Neural-network predictions for materials that may not exist (not simulated directly)

Crystal & Space group & Functional & Remark & Result \\
\hline
Mg$_3$W electrode on a-SiO$_2$ & - & ML-r2SCAN meta-GGA & a learned potential made the glass; this method failed a lab check & effective work function of the metal on the dielectric 3.35 eV \\
bilayer Ta2AgSe4 & - & ML-r2SCAN+rVV10 & this method failed a lab check & work of separation W$_{sep}$ 0.400 J/m^2 \\
CsBe$_2$(BO$_3$)F$_2$ (cesium beryllium borate fluoride) & #155 & ML-r2SCAN meta-GGA & without LO-TO splitting & highest phonon wavenumber at q = 0 (without LO–TO splitting) 1279 cm-1 \\
La$_6$EuIn$_5$CoCu$_{18}$ & #72 & ML-r2SCAN meta-GGA & - & incompressibility 80 GPa \\
YMgFeCoSi$_2$ & #44 & ML-r2SCAN, quasi-harmonic to first order & - & direction-averaged linear expansion coefficient α$_L$(300 K) computed with the r2SCAN functional 10.4 10⁻⁶/K \\
aluminum antimonide (110) [F$\bar{4}$3m] on nickel bromide (0001) [R$\bar{3}$m] & - & ML-r2SCAN+rVV10 & this method failed a lab check & W$_{sep}$ 0.17 J/m^2 \\
junction between In$_{0.25}$Al$_{0.625}$Ga$_{0.125}$Sb and In$_{0.3125}$Al$_{0.6875}$As$_{0.9375}$P$_{0.0625}$, pseudomorphic on In$_{0.75}$Al$_{0.25}$As(001) & - & ML-HSE06 + SOC & this method failed a lab check & valence band offset of In$_{0.25}$Al$_{0.625}$Ga$_{0.125}$Sb with respect to In$_{0.3125}$Al$_{0.6875}$As$_{0.9375}$P$_{0.0625}$ 0.82 eV \\
ZnS0.625Te0.375/Ge on Si0.95Ge0.05(001) & - & ML-HSE06 + SOC & this method failed a lab check & conduction band offset of Ge with respect to ZnS$_{0.625}$Te$_{0.375}$ -0.07 eV \\